Approximate values from a learned model for materials that may not exist (not calculations)

crystal & symmetry & method & electron effective mass in the ab plane [m₀] \\
\hline
CaBi2SnO6 & R3 & ML-r²SCAN & 1.20 \\
trigonal FeO$_{6}$ScSe & P$\bar{3}$1c, #163 & ML-r2SCAN+U & 3.2 \\
NaSrRhF6 & P312 & ML-r2SCAN+U & 12.4 \\
NaLiSc2Te4 & R-3c & ML-r2SCAN+rVV10 & 0.62 \\
trigonal As$_{2}$K$_{3}$LaO$_{6}$ & P$\bar{3}$m1, #164 & ML-r²SCAN & 1.30 \\
hexagonal AuCr$_{2}$CuO$_{4}$ & P$\bar{6}$m2, #187 & ML-r2SCAN+U & 1.27 \\
rhombohedral AgO$_{3}$Re & R$\bar{3}$, #148 & ML-r²SCAN & 2.56 \\
rhombohedral CaO$_{24}$Ti$_{4}$V$_{6}$ & R$\bar{3}$, #148 & ML-r²SCAN & 2.18 \\